Output of a DFT surrogate for known or invented materials:

## amorphous Ge21As6Si5Se68
ML-r²SCAN results
remark: a learned potential made the glass
total dielectric constant (electronic + ionic): 8

## Sc4ZrZn (space group Cmmm)
ML-r²SCAN results
plasma frequency: 2.4 eV

## NH<sub>4</sub>I<sub>3</sub> (space group Pnma, #62), neutral H vacancy defect (v<sub>H</sub>), μ_H at the H-rich limit
ML-r2SCAN+rVV10 results
energy of formation: 1.5 eV

## AlCs<sub>3</sub>Cl<sub>6</sub> (space group C2/m, #12)
ML-r2SCAN+rVV10 results
hole mass: 5 m0